Properties predicted by machine learning for known or invented materials (not calculations)

With ML-r²SCAN+rVV10, we obtain for Al2In3B3As8 in R3 (at 300 K) a specific-heat-weighted anharmonic phonon linewidth in percent of frequency of 0.57.